Machine-learning estimates, not calculations

Compound  Method  Remark  Work of separation W_sep [J/m2]
Pm-3m AuZn(110) deposited on I-42m Cu2CdSiTe4(001)  estimated r2SCAN+rVV10  this method failed a lab check: work of separation  0.92
Cc Cu2GeS3(010) on F-43m ZnTe(110)  estimated r2SCAN+rVV10  -  0.35
R-3c AlF3(10-14) deposited on Pbcn AlTaO4(010)  estimated r2SCAN+rVV10  -  1.36
P42/nmc HfO2(100) deposited on Fd-3m Y2Ti2O7(110)  estimated r2SCAN+rVV10  -  1.96
R-3m Ti5Al2C3(0001) on Fm-3m NaCl(100)  estimated r2SCAN+rVV10  this method failed a lab check: work of separation  0.59
Co(0001) on a ZnWO4(010) (wolframite structure) substrate  estimated r2SCAN+rVV10  this method failed a lab check: a work of adhesion's change between two substrates  1.04
Pm-3n Mo3Ga(111) on Cmcm TiSi2(010)  estimated r2SCAN+rVV10  -  4.42
Fm-3m CaTe(100) deposited on R-3c GaBO3(10-14)  estimated r2SCAN+rVV10  -  0.73
Pnma Nb2C(100) on P-421m BaS3(001)  estimated r2SCAN+rVV10  this method failed a lab check: work of separation  3.49
Fm-3m Al(111) deposited on Cmcm HfSi2(021)  estimated r2SCAN+rVV10  -  1.93
P63/mmc C(0001) deposited on Fddd TiGe2(010)  estimated r2SCAN+rVV10  -  0.35
P-6m2 ZrTe(10-10) deposited on P63/mmc Nd(0001)  estimated r2SCAN+rVV10  -  1.63
P63/mcm Ta5N6(10-10) on Pnna GeAsSe(001)  estimated r2SCAN+rVV10  this method failed a lab check: work of separation  1.63
Pm-3m HoTl(110) deposited on P-4m2 HgCdTe2(112) [zincblende (110)]  estimated r2SCAN+rVV10  this method failed a lab check: work of separation  1.44
I4/mmm In(110) deposited on Fm-3m Pt(110)  estimated r2SCAN+rVV10  -  3.83
Pnnm CuSe2(001) deposited on Pnna BiNbO4(110)  estimated r2SCAN+rVV10  this method failed a lab check: work of separation  0.65
F-43m ThNiSn(100) deposited on P42/mnm FeF2(110)  estimated r2SCAN+rVV10  -  1.48
I4/mmm WSi2(001) deposited on I41/amd CaCrO4(110)  estimated r2SCAN+rVV10  this method failed a lab check: work of separation  1.76
Fm-3m PtSn2(110) deposited on R3m NiS(11-20)  estimated r2SCAN+rVV10  -  1.07
P4/mmm NbIr(110) deposited on Pnma AlO2H(100)  estimated r2SCAN+rVV10  this method failed a lab check: work of separation  0.85
Pm-3m MgPd(110) deposited on F-43m AgI(110)  estimated r2SCAN+rVV10  this method failed a lab check: work of separation  1
Pnma Ni2Si(001) deposited on P-6m2 MoC(10-10)  estimated r2SCAN+rVV10  -  4.21
I-42d CuAlS2(110) on F-43m HfPdSn(100)  estimated r2SCAN+rVV10  -  1.35
Fm-3m YP(100) on Pm-3m LuMg(100)  estimated r2SCAN+rVV10  -  1.83
F-43m AlSb(110) deposited on P63/mmc AgCoO2(10-10)  estimated r2SCAN+rVV10  -  1.4
P-6m2 WC(10-11) deposited on R-3m SmSI(0001)  estimated r2SCAN+rVV10  this method failed a lab check: work of separation  0.75
Pnma CoB(210) deposited on Fd-3m YPt2(110)  estimated r2SCAN+rVV10  -  3.41
R-3m NaYS2(0001) deposited on Pnma PbBr2(001)  estimated r2SCAN+rVV10  -  0.29
I41md NbAs(103) deposited on Ibam SiS2(010)  estimated r2SCAN+rVV10  this method failed a lab check: work of separation  0.29
Sr(001) on an Y2SiO5(001) (X2 oxyorthosilicate structure) substrate  estimated r2SCAN+rVV10  this method failed a lab check: a work of adhesion's change between two substrates  1.02
I-42m Zr3GeO8(001) deposited on P213 RuGe(110)  estimated r2SCAN+rVV10  -  0.8
Fm-3m ScS(100) deposited on R-3m Ba2NF(10-14)  estimated r2SCAN+rVV10  this method failed a lab check: work of separation  0.87